{"formula": "amorphous Ge0.95In0.05O1.98", "xc": "ML-r²SCAN", "remark": "a learned potential made the glass", "predicted bandgap energy with band tails included [eV]": 3.6}
{"formula": "Ga8Cu3Pd", "sg": "P4/mmm", "xc": "ML-r²SCAN", "formation energy per atom [eV atom⁻¹]": -0.2}
{"formula": "amorphous Te0.62Ge0.17Sb0.15Se0.06", "xc": "ML-r²SCAN+rVV10", "remark": "a learned potential made the glass", "formation energy [eV atom⁻¹]": 0.0}
{"formula": "Nb2ZrO5", "sg": "P63mc", "xc": "ML-r²SCAN and HSE06", "optical dielectric constant": 7.6}